Rough figures, taken from calculations and perturbed at random

Within approximate DFT-HSE06, Ga on Al's site next to Zr on Al's site in α-Al2O3 (space group R-3c) is found to have a binding energy of the complex (neutral pair from neutral constituents, isolated defects minus complex) of -0.2 eV. A vanadium-on-Si substitution adjacent to a vacant Si site in 4H-silicon carbide was studied in approximate DFT-HSE06 (remark: vanadium_Si–v_Si can rearrange into a lower defect; v_Si can rearrange into a lower defect), where its binding energy of the complex (Fermi energy at mid-gap, isolated defects minus complex) equals 0.83 eV.